Estimates from a network trained on simulations for possibly hypothetical materials:

CaZn5Al7 (Imm2) by ML-DFT (r2SCAN) => interband part of Im ε(ω) at a photon energy of 0.5 eV 211
Sr3Ac2Ge3O12 (No. 230) by ML-DFT (r2SCAN) => IIR of the strongest band 3100 km/mol
CoIr5Pd12W3 (No. 149) by ML-DFT (r2SCAN) => maximum plasma energy ħω_p 3.76 eV
Y3Ti2Mn5Ni20 (No. 5) by ML-DFT (r2SCAN) => transport spin polarization 36 %
CdAlSbTe (No. 160), bromine replacing tellurium (Br_Te), at the defect's most favorable μ limit by ML-r²SCAN+rVV10 with HSE06 band edges (remark: further charges may be stable) => E_form at the VBM (q = +1) -0.14 eV
Cs3(HSeO4)(SeO4) (No. 11), (100) face by ML-DFT (r2SCAN) => predicted surface band gap 4.57 eV
Cs4V3Sb5MoF15 (No. 156) by ML-r²SCAN+U shifted to the HSE06 gap => birefringence at 589 nm 0.50
Ca2Zn3 (No. 71) by ML-DFT (r2SCAN) => SOC-corrected cohesive energy 2.03 eV atom⁻¹